Tc5Si3 [I4/mcm] was studied in ML-DFT (PBEsol), where its estimated E_gap equals 0.00 eV. Li at the Sr position in brownmillerite Sr2ScGaO5 was studied in ML-DD-RSH-CAM (remark: further charges may be stable), where its (−/0) defect level above the top of the valence band equals 1.61 eV. Within ML-DFT (r2SCAN), the (100) surface of Cu2PdAg [P4/mmm] is found to have a vacuum work function of 4.43 eV. Within ML-DFT (r2SCAN), Se6GaSb3 [P2_1/m] is found to have an estimated E_gap of 0.90 eV. Within ML-hybrid DFT (HSE06), F at the Se position in bismuth diselenide (BiSe2) [C2/m] (remark: further charges may be stable) is found to have a (0/+) defect level above the top of the valence band of 1.05 eV. Within ML-r2SCAN with HSE06 band edges, Ru at the Mg position in MgSiS2 [Pna2_1] (at the chemical potential limit most favorable to the defect) (remark: further charges may be stable) is found to have a defect formation enthalpy with the Fermi energy at midgap of 2.36 eV. Within ML-r2SCAN with HSE06 band edges, Zr on Bi's site in Sr2Bi2O5 [P21/m] (in the growth that favours it most) (remark: further charges may be stable) is found to have a defect formation enthalpy with the Fermi energy at midgap of 1.22 eV. Within ML-hybrid DFT (HSE06), S12H9ClFNO3 [P-1] is found to have an estimated E_gap of 3.61 eV.